Estimated by a model fitted to DFT

ScSi(001) (Cmcm)/BaBr2(001) (Pnma)
functional: ML-predicted r2SCAN+rVV10
remark: this method failed a lab check: work of separation
work of separation per unit area: 0.6 J/m^2

Ni2Si(001) (Pnma)/CaPtF6(11-20) (R-3)
functional: ML-predicted r2SCAN+rVV10
remark: this method failed a lab check: work of separation
work of separation per unit area: 1.57 J/m^2